Estimated by a model fitted to DFT

| Formula | Symmetry | System | Functional | Result |
|---|---|---|---|---|
| zinc-blende AlAs | - | single Cl interstitial immediately neighbouring La occupying one Al site | surrogate HSE06 | binding energy (positive if they attract) (La_Al(0) + Cl_i(-1) → La_Al–Cl_i(-1)) 0.4 eV |
| 4H-SiC | - | Te occupying one C site directly beside F at an interstitial site | ML-HSE06 | binding energy for all-neutral constituents 3.36 eV |
| zircon, ZrSiO4 | - | one Te atom in place of a host O atom as a nearest neighbour of substitutional P on the Si site | ML-HSE06 | defect-pair binding energy for P_Si(+1) + Te_O(+2) → P_Si–Te_O(+3) -0.51 eV |
| wurtzite AlN | - | Ca on the Al site next to In in place of one Al atom | ML-predicted HSE06 | association energy for Ca_Al(0) + In_Al(0) → Ca_Al–In_Al(0) -0.05 eV |
| diamond cubic Si | Fd-3m | Cu atom at an interstitial site beside Pd in place of one Si atom | surrogate HSE06 | binding energy (positive if they attract) (Fermi level at the conduction band's bottom) 1.05 eV |
| wurtzite GaN | - | Fe_Ga-Lu_Ga pair | ML-predicted HSE06 | binding energy of the -1 complex 0.13 eV |
| InGaZnO4 | P2/m | Ba substituting for Zn next to W at an In site, an ordered alloy | ML-predicted HSE06 | binding energy (positive if they attract) (between neutral defects) 0.11 eV |
| hexagonal La2O3 | - | Ge occupying one La site and a single Fe atom replacing La side by side | ML-predicted HSE06 | binding energy (positive if they attract) (Fe_La(-1) + Ge_La(-1) → Fe_La–Ge_La(-2)) 0.32 eV |